Learned estimates of DFT results.

Q: What does ML-r2SCAN+rVV10 with HSE06 band edges give for RhTe2/ML WSi2N4 (remark: this method failed a lab check)?
A: The electron barrier is 2.03 eV.

Q: What does ML-r2SCAN+rVV10 with HSE06 band edges give for monolayer PbI2 on ZrSiTe (remark: this method failed a lab check)?
A: The electron barrier is 0.71 eV.

Q: What does ML-r2SCAN+rVV10 with HSE06 band edges give for monolayer InSe on AuAl2(111) (remark: this method failed a lab check)?
A: The electron barrier is 0.19 eV.

Q: What does ML-r2SCAN+rVV10 with HSE06 band edges give for Mo (110)/ML PtTe2 (remark: this method failed a lab check)?
A: The electron barrier is 1.01 eV.

Task: estimate the ML-r2SCAN+rVV10 with HSE06 band edges result for NiSi2 (111)/ML GeS (remark: this method failed a lab check).
Answer: electron barrier 1.12 eV

Q: What does ML-r2SCAN+rVV10 with HSE06 band edges give for In (001)/ML SnO (remark: this method failed a lab check)?
A: The electron barrier is 1.67 eV.

Q: What does ML-r2SCAN+rVV10 with HSE06 band edges give for In (101)/ML BiOBr (remark: this method failed a lab check)?
A: The electron barrier is -0.40 eV.

Task: estimate the ML-r2SCAN+rVV10 with HSE06 band edges result for VN (100)/ML MoS2 (remark: this method failed a lab check).
Answer: electron barrier 0.22 eV

Q: What does ML-r2SCAN+rVV10 with HSE06 band edges give for Ru (10-11)/ML GaS (remark: this method failed a lab check)?
A: The electron barrier is 0.87 eV.

Q: What does ML-r2SCAN+rVV10 with HSE06 band edges give for Mg (0001)/ML ZrSe2 (remark: this method failed a lab check)?
A: The electron barrier is 0.23 eV.

Task: estimate the ML-r2SCAN+rVV10 with HSE06 band edges result for Cu3Au (111)/ML SnS (remark: this method failed a lab check).
Answer: electron barrier 1.00 eV

Q: What does ML-r2SCAN+rVV10 with HSE06 band edges give for monolayer GeS on NbC(100) (remark: this method failed a lab check)?
A: The electron barrier is 0.56 eV.